These calculated values have been blurred a little, so none is exact

Crystal  Space group  Case  Method  Result
α-quartz SiO2  -  defect pair of Si-site C and O-site F  approximate HSE  ε(+1/0) − Ev 5.08 eV
alpha-quartz GeO2  P3121  Al on Ge's site next to Hf on Ge's site  approximate HSE  ε(0/−1) − Ev 1.55 eV